Rough figures, taken from calculations and perturbed at random

bixbyite In2O3, In-vacancy-assisted migration of In-site Si, q = -2
functional: approximate hybrid DFT (HSE06)
migration barrier in all three dimensions: 2.06 eV

diamond (C), (Si_C–As_C) defect complex
functional: approximate hybrid DFT (HSE06)
association energy ((As_C–Si_C)¹⁺ formed from As_C¹⁺ + Si_C⁰, energy released on pairing): -1.51 eV

hexagonal BN, Ti diffusing interstitially, q = +2, unpaired electrons: 2
functional: approximate DFT (r2SCAN)
ΔE_m for migration in the (0 0 1) plane: 1.29 eV

tetragonal SnO, Ta diffusing interstitially, q = +3
functional: approximate hybrid DFT (HSE06)
remark: r2SCAN's barrier changed by +0.70 eV from the smaller supercell to the larger, so it may not be converged in the cell's size
ΔE_m for migration in the (0 0 1) plane: 2.4 eV

InGaZnO4 (P2/m), Li on Zn's site next to N on O's site, an ordered alloy
functional: approximate hybrid DFT (HSE06)
remark: N_O(+4) may not be converged
association energy ((Li_Zn–N_O)³⁺ formed from Li_Zn¹⁻ + N_O⁴⁺, energy released on pairing): 0.96 eV

W (Im-3m), O migration by the interstitial mechanism, bcc
functional: approximate DFT (r2SCAN)
migration barrier in all three dimensions: 0.23 eV

beta-Si3N4 (P63/m, hexagonal), (C_N–B_Si) defect complex
functional: approximate hybrid DFT (HSE06)
(0/1-) charge transition level above the VBM: 1.89 eV

2H-WSe2 (P63/mmc, hexagonal), (H_i–O_Se) defect complex
functional: approximate hybrid DFT (HSE06)
association energy (neutral defects, energy released on pairing): 0.35 eV

sphalerite-type CdTe, (Cl_Te–As_Te) defect complex
functional: approximate hybrid DFT (HSE06)
remark: the host may rearrange around As_Te–Cl_Te(+2); the host may rearrange around As_Te(+1)
association energy ((As_Te–Cl_Te)²⁺ formed from As_Te¹⁺ + Cl_Te¹⁺, energy released on pairing): 0.03 eV

alpha-Al2O3, (H_i–C_O) defect complex
functional: approximate hybrid DFT (HSE06)
association energy (neutral defects, energy released on pairing): 4.71 eV

cubic GaP, (Vac_P–S_P) defect complex
functional: approximate hybrid DFT (HSE06)
remark: S_P–v_P(-1) can rearrange into a lower defect; the host may rearrange around S_P–v_P(-1); S_P–v_P can rearrange into a lower defect; v_P can rearrange into a lower defect
association energy ((S_P–Vac_P)¹⁻ formed from S_P¹⁺ + Vac_P²⁻, energy released on pairing): 1.33 eV

c-BAs, (H_i–Si_B) defect complex
functional: approximate hybrid DFT (HSE06)
association energy (E_F at midgap, energy released on pairing): 1.17 eV

ordered Hf0.5Zr0.5O2 (Pc, monoclinic), H_i center, chemically ordered alloy
functional: approximate hybrid DFT (HSE06)
(1+/1-) charge transition level above the VBM: 3.91 eV

wurtzite AlN (P63mc, hexagonal), (Hf_Al–Ca_Al) defect complex
functional: approximate hybrid DFT (HSE06)
association energy ((Ca_Al–Hf_Al)¹⁺ formed from Ca_Al⁰ + Hf_Al¹⁺, energy released on pairing): 0.26 eV

hcp Ru, Ru-vacancy-assisted migration of Ru-site Al
functional: approximate DFT (r2SCAN)
migration barrier in all three dimensions: 2.16 eV

monoclinic ZrO2 (P21/c), La on Zr's site next to interstitial F
functional: approximate hybrid DFT (HSE06)
remark: La_Zr–F_i(+1) can rearrange into a lower defect; the host may rearrange around La_Zr–F_i(+1); a lower state of La_Zr–F_i(+1) may be missing; F_i(+1) can rearrange into a lower defect; F_i can rearrange into a lower defect
association energy ((La_Zr–F_i)¹⁺ formed from La_Zr⁰ + F_i¹⁺, energy released on pairing): 2.57 eV

alpha-quartz SiO2 (P3221), P on Si's site next to a vacancy of O
functional: approximate hybrid DFT (HSE06)
(1+/0) charge transition level above the VBM: 5.23 eV

monoclinic HfO2, (W_Hf–Si_Hf) defect complex
functional: approximate hybrid DFT (HSE06)
remark: some electrons of Si_Hf–W_Hf(-3) may be the host's own
(3-/4-) charge transition level below the CBM: -0.2 eV

diamond cubic Si (Fd-3m), Pt on Si's site next to S on Si's site
functional: approximate hybrid DFT (HSE06)
association energy ((Pt_Si–S_Si)¹⁺ formed from Pt_Si⁰ + S_Si¹⁺, energy released on pairing): 1.26 eV

wurtzite GaN (P63mc), Al on Ga's site next to Mg on Ga's site
functional: approximate hybrid DFT (HSE06)
association energy (E_F at midgap, energy released on pairing): -0.31 eV

diamond-cubic Ge, (Vac_Ge–Bi_Ge) defect complex
functional: approximate hybrid DFT (HSE06)
association energy ((Bi_Ge–Vac_Ge)²⁻ formed from Bi_Ge¹⁺ + Vac_Ge³⁻, energy released on pairing): 1.84 eV

rhombohedral LaAlO3 (R-3c, rhombohedral), Mg_Al center
functional: approximate hybrid DFT (HSE06)
(2+/1+) charge transition level above the VBM: -0.13 eV

CuAu-I ordered InGaAs2 (P-4m2), Si on In's site next to Si on In's site, an ordered alloy
functional: approximate hybrid DFT (HSE06)
association energy (E_F at the CBM, energy released on pairing): -0.27 eV

wurtzite ZnO, (H_i–N_O) defect complex
functional: approximate hybrid DFT (HSE06)
association energy (neutral defects, energy released on pairing): 2.65 eV

CaF2 (Fm-3m), Y on Ca's site next to a vacancy of F
functional: approximate hybrid DFT (HSE06)
(2+/1+) charge transition level above the VBM: 7.02 eV

anatase TiO2, Fe diffusing interstitially, q = +3, unpaired electrons: 5
functional: approximate DFT (r2SCAN)
migration barrier in all three dimensions: 0.57 eV

monoclinic Ga2O3, (H_i–Ti_Ga) defect complex
functional: approximate hybrid DFT (HSE06)
association energy ((Ti_Ga–H_i)²⁺ formed from Ti_Ga¹⁺ + H_i¹⁺, energy released on pairing): -0.24 eV

ZrSiO4 (I41/amd, tetragonal), (Vac_O–N_O) defect complex
functional: approximate hybrid DFT (HSE06)
association energy ((N_O–Vac_O)¹⁻ formed from N_O¹⁻ + Vac_O⁰, energy released on pairing): 0.3 eV

bixbyite Sc2O3, Sc-vacancy-assisted migration of Sc-site Mg, q = -4
functional: approximate hybrid DFT (HSE06)
remark: The guest and the vacancy have formal charges of one sign, so they may repel, and be kept together only by the definition
migration barrier in all three dimensions: 2.17 eV

bulk 2H-MoS2, Si diffusing interstitially, q = +2
functional: approximate hybrid DFT (HSE06)
ΔE_m for migration in the (0 0 1) plane: 1.43 eV

4H-SiC, Si-site vanadium paired with C-site Cl
functional: approximate hybrid DFT (HSE06)
(0/1-) charge transition level above the VBM: 2.61 eV

zincblende InP (F-43m, cubic), (Si_In–N_P) defect complex
functional: approximate hybrid DFT (HSE06)
association energy (E_F at midgap, energy released on pairing): -0.19 eV